1. Gd3Au5O12 (space group No. 2): ML-HSE06, on the structure from r2SCAN ε∞ (HSE06) 5.4
2. SmCrGeO5 (space group No. 55): ML-r2SCAN+U and HSE06 ε∞ 4.1
3. Bi2TeS2 (space group No. 156): ML-r2SCAN meta-GGA high-frequency dielectric constant ε∞ (r2SCAN) 14
4. Cu2Al2Se3S (space group No. 5): ML-r2SCAN meta-GGA high-frequency dielectric constant ε∞ (r2SCAN) 6.7
5. barium hexafluorotitanate (space group No. 2): ML-r2SCAN and HSE06 ε∞ 2.5
6. HoSbO4 (space group No. 2): ML-HSE06 hybrid DFT ε∞ 3.8
7. tristrontium aluminate (space group No. 148): ML-r2SCAN meta-GGA high-frequency dielectric constant ε∞ (r2SCAN) 3.0
8. BaAgP3O9 (space group P212121): ML-HSE06 hybrid DFT ε∞ 2.6
9. GeSO4·5H2O (space group P-1): ML-HSE06 hybrid DFT ε∞ 2.3
10. Na7Fe9O18 (space group No. 2): ML-r2SCAN+U and HSE06 ε∞ 4.7
11. Cu3Mn14InBr18 (space group No. 157): ML-r2SCAN meta-GGA high-frequency dielectric constant ε∞ (r2SCAN) 4.3
12. SrPrInS4 (space group No. 62): ML-HSE06 hybrid DFT ε∞ 5.3